Estimates, from a fitted model

# ML-estimated thermal conductivity k [W/mK]; ML-estimated mean atomic volume [Å³/atom]; ML-estimated CTE [10⁻⁶/K]; ML-estimated Debye temperature [K]
Sn2AuP3, 2.3, 22, 9.3, 263
Mo4Cu3O13, 2.5, 12.1, 10.7, 356
LaNaP4O12, 2.3, 13.2, 11.4, 437
Sr4B3GdO10, 1.5, 13.6, 9.5, 408
Eu2SiSe4 (Pnma), 1.1, 28, 13.5, 204
ZnO3Sc, 8, 11.2, 8.5, 549
Zr0.5Ti0.5CoSb, 12, 17.8, 8.8, 399
Co2CsBr5 (I4/mcm), 0.76, 30, 28.3, 128